These calculated values have been blurred a little, so none is exact

With approximate HSE06, we obtain for the complex formed by a N vacancy and substitutional Fe on the Ga site in alpha-gallium nitride a (+3/+2) triple donor level above the valence band of -0.24 eV.
Calculations on the complex formed by interstitial H and substitutional Zr on the Al site in alpha-alumina with approximate HSE06 yield an association energy (Zr_Al⁺¹ + H_i⁺¹ ⇌ (Zr_Al-H_i)⁺², positive if bound) of -0.33 eV.